Surrogate-model predictions

compound	symmetry	case	method	remark	result
zircon-type hafnium orthosilicate	-	Si_O-Zn_Si associate	ML-predicted HSE06	shallow levels aren't counted	transition level above valence band (-2/-4) 5.05 eV
beta-silicon nitride	P63/m	Ga_N-Ta_Si associate	surrogate HSE06	shallow levels aren't counted	transition level above valence band (-2/-3) 5.52 eV
aluminum nitride (AlN)	-	P_N-V_Al associate	surrogate HSE06	shallow levels aren't counted	transition level above valence band (+4/+3) 0.53 eV
silicon (Si)	-	As_Si-Na_i associate	estimated HSE06	shallow levels aren't counted	transition level above valence band (+2/0) 0.87 eV
theta-aluminum oxide	-	Y_Al-F_i associate	ML-estimated HSE06	shallow levels aren't counted	transition level above valence band (+1/0) 0.59 eV
tetragonal germania	-	Cd_Ge-Y_Ge associate	estimated HSE06	shallow levels aren't counted	transition level above valence band (-2/-3) 1.95 eV
ferroelectric orthorhombic hafnia	-	Co_i-Cr_i associate	estimated HSE06	shallow levels aren't counted	transition level above valence band (0/-1) 4.86 eV
hexagonal La2O3	P-3m1	P on O's site next to interstitial Li	surrogate HSE06	shallow levels aren't counted	transition level above valence band (+4/+2) 2.27 eV
alpha-quartz silicon dioxide	-	Cu_Si-Y_Si associate	ML-predicted HSE06	shallow levels aren't counted	transition level above valence band (+1/0) 1.11 eV
2H-tungsten disulphide	P63/mmc	Mg_W-H_i associate	ML-estimated HSE06	shallow levels aren't counted	transition level above valence band (-1/-2) 0.59 eV
gallium arsenide (GaAs)	-	complex of substitutional Al on the Ga site and substitutional Br on the As site	estimated HSE06	shallow levels aren't counted	transition level above valence band (+2/0) 0.98 eV
gallium(III) nitride (GaN)	-	C_Ga-Se_N associate	ML-HSE06	shallow levels aren't counted	transition level above valence band (+1/0) 3.07 eV
rhombohedral LaAlO3	R-3c	Ba on La's site next to interstitial La	surrogate HSE06	shallow levels aren't counted	transition level above valence band (+2/+1) 4.46 eV
bixbyite In2O3	Ia-3	Zn on In's site next to interstitial C	estimated HSE06	shallow levels aren't counted	transition level above valence band (+3/+1) 2.34 eV
sinoite (disilicon dinitride oxide)	-	N_O-Zr_Si associate	ML-estimated HSE06	shallow levels aren't counted	transition level above valence band (+2/0) 0.71 eV
monoclinic gallium(III) oxide	-	Fe_Ga-P_Ga associate	surrogate HSE06	shallow levels aren't counted	transition level above valence band (+2/+1) 2.85 eV